A fitted model's guesses for real and hypothetical materials (not first-principles results).

Compound & Symmetry & Method & Maximum plasma frequency [eV] \\
\hline
Ba1 Mg2 Ni3 & Cmcm, orthorhombic & ML-r2SCAN & 3.23 \\
Ni2 Pt6 Rh1 & P3̄1m, trigonal & ML-r²SCAN+rVV10 & 6.23 \\
In3ScS4 & Cmmm & ML-r²SCAN+rVV10 & 2.98 \\
Ag10 Mg5 Sc2 Tl6 & P3̄m1, trigonal & ML-r2SCAN & 4.91 \\
Mg6 Nb5 Pt2 Si3 Tl4 & P3̄m1, trigonal & ML-r2SCAN & 3.15 \\
Au1 Co2 Si2 & Pmma, orthorhombic & ML-r2SCAN & 5.40 \\
Sc5MgAl3 & P63/mcm & ML-r2SCAN & 2.84 \\
Ca1 Ga2 Pt5 & Immm, orthorhombic & ML-r2SCAN & 5.13 \\
Ag2RhAu & P4/mmm & ML-r2SCAN & 5.40 \\
Cu4 Ir6 Mg1 Np3 Zn3 & I4̄m2, tetragonal & ML-r2SCAN & 2.57 \\
Ca3 Pd1 Pt1 & P1̄, triclinic & ML-r2SCAN & 3.34 \\
Ga9 Sn2 Zn3 & Immm, orthorhombic & ML-r2SCAN & 7.39 \\
Ir1 Pd2 Y8 & C2/m, monoclinic & ML-r²SCAN+rVV10 & 2.49 \\
Hf1 N2 P6 Se4 Zr3 & P4̄2m, tetragonal & ML-r²SCAN+rVV10 & 3.13 \\
Ba1 Ga1 Ge1 Ir2 & I4mm, tetragonal & ML-r2SCAN & 4.78 \\
As2 Sb1 Sr4 & I4̄2d, tetragonal & ML-r²SCAN+rVV10 & 1.68 \\
Fe2 Sb2 Sr1 & I4/mmm, tetragonal & ML-r2SCAN & 1.15 \\
Mg4 Sb4 Sc5 Sn1 & Imm2, orthorhombic & ML-r2SCAN & 2.81 \\
Sc7Pd2TeSe & Imm2 & ML-r2SCAN & 2.93 \\
Co1 Te5 U2 & Cmcm, orthorhombic & ML-r²SCAN+rVV10 & 1.60 \\
Cr3InSnS2 & R-3m & ML-r2SCAN & 2.65 \\
LaY2Te4 & Cmcm & ML-r2SCAN & 2.56 \\
Ta3ZrZn2 & P4/mmm & ML-r2SCAN & 4.65 \\
Co1 Ni6 Ru1 & P4/mmm, tetragonal & ML-r2SCAN & 5.46 \\